# Output of a DFT surrogate for real and hypothetical materials (not calculations)

When amorphous calcium bismuth oxide (Bi/(Ca+Bi) = 0.05) is calculated with ML-r2SCAN with HSE06's shift (remark: a learned potential made the glass; this method failed a lab check), the estimated optical band gap (Tauc) is 3.60 eV.
When amorphous Zr49Hf33Y18 oxide is calculated with ML-r2SCAN with HSE06's shift (remark: a learned potential made the glass; this method failed a lab check), the estimated optical band gap (Tauc) is 5.22 eV.
When amorphous In–Ba–Se (9 at.% In, 6 at.% Ba and 85 at.% Se) is calculated with ML-r2SCAN with HSE06's shift (remark: a learned potential made the glass; this method failed a lab check), the estimated optical band gap (Tauc) is 1.38 eV.
We ran ML-r2SCAN with HSE06's shift on amorphous Ga–Sb–Se (7 at.% Ga, 23 at.% Sb and 70 at.% Se) (remark: a learned potential made the glass; this method failed a lab check) and found that its estimated optical band gap (Tauc) is 1.24 eV.